Estimates for ideal, clean interfaces

estimated r²SCAN+rVV10 predicts that hexagonal NdGa2(10-12) grown on face-centered cubic Au(100) has a work of separation of 2.72 J/m².